Please note that all values here are machine-learned estimates of the indicated method's results, not actual calculations or measurements. Some random noise has been added.

With exchange and correlation described by ML-predicted HSE06, the pair binding energy (energy of the isolated neutral defects minus that of the neutral pair) for Co on the Al sublattice next to a single As vacancy in AlAs (F-43m) is about 0.83 eV.
Question: For one Ti atom in an interstitial position next to As at a site normally held by O in rutile TiO2 (remark: all defects neutral), what is the defect-pair binding energy in ML-predicted HSE06? Answer: 0.5 eV.
Q: What is the ML-predicted HSE06 capture energy (drop in energy on adding one neutral interstitial to the neutral cluster) for one Pd atom in an interstitial position attached to the Se2V complex in Ge? A: 1.9 eV.
Note that the ML-predicted r2SCAN segregation energy (final minus initial energy as the dopant leaves the semiconductor interior for the best interface site) for B occupying one Ge site at the PtSi/Ge(110) interface (remark: an idealized interface) is about 0.1 eV.
